Estimates for ideal, clean interfaces

{"compound": "P6_3/mmc Ti2InN(0001) deposited on C2/c CaGa4O7(100)", "method": "ML-r2SCAN+rVV10", "remark": "this method failed a lab check: work of separation", "ideal work of separation [J/m^2]": 3.74}
{"compound": "Pm-3m ScPd3(110) deposited on R3m NiS(11-20)", "method": "ML-r2SCAN+rVV10", "ideal work of separation [J/m^2]": 2.42}
{"compound": "Cmce CoGe2(111) on F-43m AlAs(110)", "method": "ML-r2SCAN+rVV10", "remark": "this method failed a lab check: work of separation", "ideal work of separation [J/m^2]": 1.21}
{"compound": "Pm-3m NbRh3(110) on Cmce BaB2Se6(001)", "method": "ML-r2SCAN+rVV10", "remark": "this method failed a lab check: work of separation", "ideal work of separation [J/m^2]": 2.18}